Machine-learning estimates, not calculations

crystal & method & remark & work of separation [J/m²] \\
\hline
monoclinic MoO2(10-1)/hexagonal Na3As(0001) junction & ML-predicted r2SCAN+rVV10 & this method failed a lab check: work of separation & 0.83 \\
I4/mmm ZrAl3(001) on P4/nmm LaOBr(001) & ML-predicted r2SCAN+rVV10 & this method failed a lab check: work of separation & 0.58 \\
orthorhombic RuB2(001)/CsCl-type PrCd(111) junction & ML-predicted r2SCAN+rVV10 & - & 3.58 \\
tetragonal RbN3(100)/hexagonal CdSe(10-10) junction & ML-predicted r2SCAN+rVV10 & - & 0.34 \\
rhombohedral GaF3(0001)/trigonal SnS2(0001) junction & ML-predicted r2SCAN+rVV10 & - & 0.14 \\
hexagonal AlB2(0001)/hexagonal AlN(0001)A junction & ML-predicted r2SCAN+rVV10 & this method failed a lab check: work of separation & 3.6 \\
tetragonal Ba3TiS5(001)/sodalite-type Ca4Al6O13(100) junction & ML-predicted r2SCAN+rVV10 & - & 1.26 \\
Ta(110)/zinc blende-type SiC(110) interface & ML-predicted r2SCAN+rVV10 & this method failed its lab check & 4.07 \\
cubic FeCo(110)/tetragonal BaMoO4(001) junction & ML-predicted r2SCAN+rVV10 & this method failed a lab check: work of separation & 1.2 \\
P63/mcm Ti5Si3(0001) on R-3m KErTe2(0001) & ML-predicted r2SCAN+rVV10 & this method failed a lab check: work of separation & 0.86 \\
413 MAX phase AlTi4N3(0001)/SiC(111)A (F-43m) junction & ML-predicted r2SCAN+rVV10 & this method failed a lab check: work of separation & 5.26 \\
4H-CdBr2(0001)/CaFe2O4-type SrY2O4(100) junction & ML-predicted r2SCAN+rVV10 & - & 0.31 \\
rhombohedral NaRhO2(10-14)/cubic PbTe(100) junction & ML-predicted r2SCAN+rVV10 & - & 0.78 \\
Fm-3m HoTe(100) on P3121 Te(10-10) & ML-predicted r2SCAN+rVV10 & this method failed a lab check: work of separation & 0.75 \\
tetragonal FeF2(101)/orthorhombic SiSe2(100) junction & ML-predicted r2SCAN+rVV10 & - & 0.22 \\
TiAl(101)/Sn-terminated CaSnO3(010) interface & ML-predicted r2SCAN+rVV10 & this method failed a lab check: a work of adhesion's change between two substrates & 3.62 \\
Cmcm ZrTe5(010) on P-6m2 InSe(0001) & ML-predicted r2SCAN+rVV10 & this method failed a lab check: work of separation & 0.19 \\
tetragonal BAsO4(100)/tetragonal AgYTe2(101) junction & ML-predicted r2SCAN+rVV10 & - & 0.88 \\
tetragonal WSi2(101)/orthorhombic IrSi(011) junction & ML-predicted r2SCAN+rVV10 & - & 3.05 \\
Pm-3m TiIr3(111) on P-3m1 PtTe2(0001) & ML-predicted r2SCAN+rVV10 & - & 2.04 \\
cubic Ag3PO4(100)/cubic BaZrO3(100) junction & ML-predicted r2SCAN+rVV10 & - & 1.6 \\
orthorhombic Bi2TeO6(010)/antifluorite Na2O(110) junction & ML-predicted r2SCAN+rVV10 & - & 1.44 \\
perovskite SrBiO3(010)/cubic Y2O3(110) junction & ML-predicted r2SCAN+rVV10 & - & 1.22 \\
hexagonal Hf5Ge3(10-10)/cubic TaN(100) junction & ML-predicted r2SCAN+rVV10 & - & 3.35 \\